amorphous P61Cu39 oxide by ML-r2SCAN+rVV10 (remark: a learned potential made the glass) → formation energy -2.08 eV/atom
a-(HfO2)0.34(MgO)0.28(ZnO)0.2(SnO2)0.18 by ML-r2SCAN+rVV10 (remark: a learned potential made the glass) → formation energy -2.77 eV/atom
a-(HfO2)0.39(GeO2)0.34(ZnO)0.27 by ML-r2SCAN+rVV10 (remark: a learned potential made the glass) → formation energy -2.54 eV/atom
a-Sr64C19H17 (at.%, mass density 2.174 g cm⁻³) by ML-r2SCAN+rVV10 (remark: a learned potential made the glass) → formation energy -0.12 eV/atom
amorphous Sn64Si23P13 oxide by ML-r2SCAN+rVV10 (remark: a learned potential made the glass) → formation energy -2.05 eV/atom
amorphous Mo50Y17Al10B23 alloy (at.%) by ML-r2SCAN (remark: a learned potential made the glass) → formation energy 0.00 eV/atom
a-HfO2–SrO (80 mol% HfO2, 20 mol% SrO) by ML-r2SCAN+rVV10 (remark: a learned potential made the glass) → formation energy -3.69 eV/atom
amorphous Fe85Al10W5 alloy (at.%) by ML-r2SCAN (remark: a learned potential made the glass) → formation energy 0.12 eV/atom
amorphous Mo76Ti12Ta12 alloy (at.%) by ML-r2SCAN (remark: a learned potential made the glass) → formation energy 0.23 eV/atom
a-TiO2–Y2O3 (88.9 mol% TiO2, 11.1 mol% Y2O3) by ML-r2SCAN+rVV10 (remark: a learned potential made the glass) → formation energy -3.45 eV/atom
amorphous Zn74Sb17W9 oxide by ML-r2SCAN+rVV10 (remark: a learned potential made the glass) → formation energy -1.69 eV/atom
a-(SiO2)0.788(B2O3)0.194(Na2O)0.018 by ML-r2SCAN+rVV10 (remark: a learned potential made the glass) → formation energy -2.84 eV/atom
a-(WO3)0.649(La2O3)0.223(Al2O3)0.128 by ML-r2SCAN+rVV10 (remark: a learned potential made the glass) → formation energy -2.88 eV/atom
amorphous Bi57P43 oxide by ML-r2SCAN+rVV10 (remark: a learned potential made the glass) → formation energy -1.92 eV/atom
a-(Ta2O5)0.242(HfO2)0.447(MgO)0.311 by ML-r2SCAN+rVV10 (remark: a learned potential made the glass) → formation energy -3.29 eV/atom
a-Sb20Te26Se54 (at.%) by ML-r2SCAN+rVV10 (remark: a learned potential made the glass) → formation energy -0.04 eV/atom
a-SrO–SnO2 (77 mol% SrO, 23 mol% SnO2) by ML-r2SCAN+rVV10 (remark: a learned potential made the glass) → formation energy -2.69 eV/atom
a-(P2O5)0.495(Nb2O5)0.294(BaO)0.165(Y2O3)0.046 by ML-r2SCAN+rVV10 (remark: a learned potential made the glass) → formation energy -2.71 eV/atom
amorphous Ni65Nb22Y13 alloy (at.%) by ML-r2SCAN (remark: a learned potential made the glass) → formation energy -0.14 eV/atom
a-(SrO)0.494(SiO2)0.382(Al2O3)0.124 by ML-r2SCAN+rVV10 (remark: a learned potential made the glass) → formation energy -3.25 eV/atom
amorphous Hf70Y30 oxynitride with 28% N by ML-r2SCAN+rVV10 (remark: a learned potential made the glass) → formation energy -3.18 eV/atom
amorphous Ca82Nb9Sc9 alloy (at.%) by ML-r2SCAN (remark: a learned potential made the glass) → formation energy 0.15 eV/atom
a-(ZrO2)0.48(TiO2)0.29(HfO2)0.14(MgO)0.09 by ML-r2SCAN+rVV10 (remark: a learned potential made the glass) → formation energy -3.53 eV/atom
a-(GeO2)0.817(Y2O3)0.183 by ML-r2SCAN+rVV10 (remark: a learned potential made the glass) → formation energy -2.36 eV/atom
amorphous Co61Fe32Nb7 alloy (at.%) by ML-r2SCAN (remark: a learned potential made the glass) → formation energy 0.07 eV/atom
a-(ZnO)0.478(SnO2)0.435(Ga2O3)0.087 by ML-r2SCAN+rVV10 (remark: a learned potential made the glass) → formation energy -1.73 eV/atom
a-(La2O3)0.299(SiO2)0.558(TiO2)0.143 by ML-r2SCAN+rVV10 (remark: a learned potential made the glass) → formation energy -3.44 eV/atom
amorphous W69Co22Ta9 alloy (at.%) by ML-r2SCAN (remark: a learned potential made the glass) → formation energy 0.31 eV/atom
amorphous S62Zn27Ge11 oxide by ML-r2SCAN+rVV10 (remark: a learned potential made the glass) → formation energy -1.80 eV/atom
amorphous Hf78Fe22 oxide by ML-r2SCAN+rVV10 (remark: a learned potential made the glass) → formation energy -3.43 eV/atom
a-MgO–WO3–Ga2O3 (86.7 mol% MgO, 11.2 mol% WO3, 2 mol% Ga2O3) by ML-r2SCAN+rVV10 (remark: a learned potential made the glass) → formation energy -2.75 eV/atom
a-W0.51Si0.49O1.03N0.99 by ML-r2SCAN+rVV10 (remark: a learned potential made the glass) → formation energy -1.66 eV/atom